CdInGaSe$_4$ (cadmium indium gallium selenide) [#82] was studied in ML-r2SCAN+rVV10, where its compression modulus equals 36.4 GPa.
Cu$_4$Fe$_3$MnO$_{20}$Y$_8$ [#6] was studied in ML-r2SCAN+U, where its compression modulus equals 146 GPa.
Within ML-r²SCAN, BaMgO$_{11}$W$_2$Y$_2$ [#2] is found to have a compression modulus of 114 GPa.
C$_5$H$_{16}$ClN$_2$O$_4$PPd [#2] was studied in ML-r2SCAN+rVV10, where its compression modulus equals 16.2 GPa.
Within ML-r²SCAN, YFeZnGe$_2$ (yttrium iron zinc germanide) [#156] is found to have a compression modulus of 86 GPa.
Within ML-r²SCAN, Mn$_{15}$Co$_4$Au intermetallic [#25] is found to have a compression modulus of 101 GPa.
GeTe6Pb5 [P21/c] was studied in ML-r²SCAN, where its compression modulus equals 35.0 GPa.
Na$_3$La$_2$CeS$_6$ (sodium lanthanum cerium sulfide) [#12] was studied in ML-r2SCAN+rVV10, where its compression modulus equals 45.3 GPa.
AsAuKS$_3$ [#12] was studied in ML-r2SCAN+rVV10, where its compression modulus equals 20.8 GPa.
Mg4TeSe3 [P4/nmm] was studied in ML-r²SCAN, where its compression modulus equals 58 GPa.
MgMn$_4$O$_8$ (magnesium manganese oxide) [#12] was studied in ML-r2SCAN+U, where its compression modulus equals 94 GPa.
AlFe$_2$Ni$_2$O$_{10}$Os [#2] was studied in ML-r2SCAN+U, where its compression modulus equals 172 GPa.